Rough figures, taken from calculations and perturbed at random

We ran approximate HSE06 on Ga replacing a Si atom next to Mg at a Si site in 4H-SiC (P63mc) and found that its neutral binding energy is 0.03 eV.
We ran approximate HSE06 on the nearest-neighbour configuration of one F atom in place of a host O atom and one F atom in place of a host O atom in MgO (Fm-3m) and found that its binding energy, neutral complex from neutral partners is 0.99 eV.
We ran approximate HSE06 on N at an O site paired with a missing O atom in polar orthorhombic HfO2 (Pca21) (remark: the host may rearrange around N_O–v_O(+7); N_O–v_O(+7) may not be converged; the host may rearrange around N_O(+5); N_O(+5) may not be converged; a level of N_O–v_O may be missing) and found that its fixed-charge binding energy (q = +7) is -1.25 eV.
We ran approximate HSE06 on a nearest-neighbor pair of a Li atom at an interstitial site and In in place of one Ga atom in wurtzite GaN and found that its binding energy (positive if they attract) (between neutral defects) is 0.02 eV.
When a vacancy of Si next to a vacancy of Si in diamond cubic Si is calculated with approximate HSE06, the binding energy (attraction positive) for v_Si(0) + v_Si(0) → v_Si–v_Si(0) is 2.04 eV.
When Ti substituting for Al next to substitutional Mg on the Al site in alpha-Al2O3 is calculated with approximate HSE06, the 0/-1 transition level relative to the CBM (downward) is 3.57 eV.
We ran approximate HSE06 on Hf in place of one Ge atom paired with an O vacancy in quartz-type GeO2 and found that its binding energy (positive if they attract) (between neutral defects) is -0.92 eV.
When a nearest-neighbor pair of a Si_C substitution and boron at a carbon site in diamond is calculated with approximate HSE06, the transition level for +1/0 relative to the VBM is 0.19 eV.